Estimates for ideal, clean interfaces

## hexagonal NbAu2(11-20)/cubic Ir2P(110)
estimated r²SCAN+rVV10 results
interfacial work of separation: 3.71 J/m^2

## Ta(110)–W2B(101) interface
estimated r²SCAN+rVV10 results
remark: this method has passed no lab check, and failed one on pairs that react
interfacial work of separation: 5.8 J/m^2

## hexagonal La(0001)/trigonal Ni2In3(01-11)
estimated r²SCAN+rVV10 results
interfacial work of separation: 2.29 J/m^2

## tetragonal IrO2(100)/cubic NaI(110)
estimated r²SCAN+rVV10 results
remark: this method failed a lab check: work of separation
interfacial work of separation: 1.15 J/m^2

## tetragonal MnF2(100)/trigonal CaCd2Sb2(0001)
estimated r²SCAN+rVV10 results
interfacial work of separation: 0.46 J/m^2

## orthorhombic Ag3Sn(001)/cubic LaP(100)
estimated r²SCAN+rVV10 results
remark: this method failed a lab check: work of separation
interfacial work of separation: 1.06 J/m^2

## cubic V3Ge(110)/cubic Rb2S(110)
estimated r²SCAN+rVV10 results
remark: this method failed a lab check: work of separation
interfacial work of separation: 1.12 J/m^2

## Pnnm PtGe2(010) on R-3m RbTmS2(10-14)
estimated r²SCAN+rVV10 results
remark: this method failed a lab check: work of separation
interfacial work of separation: 0.81 J/m^2

## cubic ThRh3(110)/cubic CdS(110)
estimated r²SCAN+rVV10 results
remark: this method failed a lab check: work of separation
interfacial work of separation: 2.52 J/m^2

## hexagonal Ti2AlC(0001)/cubic Cu3Au(110)
estimated r²SCAN+rVV10 results
interfacial work of separation: 4.03 J/m^2

## rhombohedral Pt3Te4(0001)/tetragonal CsN3(110)
estimated r²SCAN+rVV10 results
remark: this method failed a lab check: work of separation
interfacial work of separation: 0.13 J/m^2

## cubic HoS(100)/cubic HfIr3(100)
estimated r²SCAN+rVV10 results
interfacial work of separation: 3.22 J/m^2

## tetragonal MoSi2(101)/orthorhombic Ag3Sn(001)
estimated r²SCAN+rVV10 results
interfacial work of separation: 1.88 J/m^2

## orthorhombic OsSb2(010)/cubic Ag2MoO4(111)
estimated r²SCAN+rVV10 results
interfacial work of separation: 1.36 J/m^2

## trigonal SrMg2Bi2(0001)/tetragonal ThOTe(001)
estimated r²SCAN+rVV10 results
interfacial work of separation: 0.42 J/m^2

## TiSi2(001) [Cmcm]/hexagonal Pd2Si(10-10)
estimated r²SCAN+rVV10 results
interfacial work of separation: 3.13 J/m^2

## P4/nmm LaSF(001) on P63mc PbI2(0001)
estimated r²SCAN+rVV10 results
interfacial work of separation: 0.24 J/m^2

## Pm-3m Sc3InN(110) on Immm Li2PdO2(001)
estimated r²SCAN+rVV10 results
remark: this method failed a lab check: work of separation
interfacial work of separation: 2.72 J/m^2

## hexagonal Zr(0001)/tetragonal Cu2HgGeS4(103)
estimated r²SCAN+rVV10 results
remark: this method failed a lab check: work of separation
interfacial work of separation: 3.55 J/m^2

## tetragonal Zr2Si(001)/cubic Na(100)
estimated r²SCAN+rVV10 results
interfacial work of separation: 1.11 J/m^2

## rhombohedral SrSn2As2(0001)/rhombohedral Pd20Te7(11-20)
estimated r²SCAN+rVV10 results
interfacial work of separation: 1.24 J/m^2

## tetragonal ZrH2(101)/hexagonal AgAlO2(10-10)
estimated r²SCAN+rVV10 results
remark: this method failed a lab check: work of separation
interfacial work of separation: 1.56 J/m^2

## cubic Ir(100)/tetragonal TaAs(103)
estimated r²SCAN+rVV10 results
interfacial work of separation: 3.84 J/m^2

## hexagonal HfB2(11-20)/cubic Ag(100)
estimated r²SCAN+rVV10 results
interfacial work of separation: 2.8 J/m^2

## cubic TaC(100)/orthorhombic CsCuO(100)
estimated r²SCAN+rVV10 results
remark: this method failed a lab check: work of separation
interfacial work of separation: 1.05 J/m^2

## Zn(0001)–NaTaO3(120) interface
estimated r²SCAN+rVV10 results
remark: this method failed a lab check: a work of adhesion's change between two substrates
interfacial work of separation: 0.4 J/m^2

## cubic Mo(110)/monoclinic TaSe3(001)
estimated r²SCAN+rVV10 results
interfacial work of separation: 2.53 J/m^2

## cubic Mo3Ge(111)/hexagonal BaTiSi3O9(0001)
estimated r²SCAN+rVV10 results
remark: this method failed a lab check: work of separation
interfacial work of separation: 2.07 J/m^2

## cubic RuAl(100)/hexagonal Y5Ge3(10-10)
estimated r²SCAN+rVV10 results
interfacial work of separation: 4.42 J/m^2

## cubic Ta(110)/tetragonal ZnSiAs2(110)
estimated r²SCAN+rVV10 results
remark: this method failed a lab check: work of separation
interfacial work of separation: 2.85 J/m^2

## R32 Ni3Se2(10-11) on P63/mmc MoTe2(0001)
estimated r²SCAN+rVV10 results
remark: this method failed a lab check: work of separation
interfacial work of separation: 0.45 J/m^2

## orthorhombic CaTi2O4(010)/cubic NaF(100)
estimated r²SCAN+rVV10 results
remark: this method failed a lab check: work of separation
interfacial work of separation: 0.95 J/m^2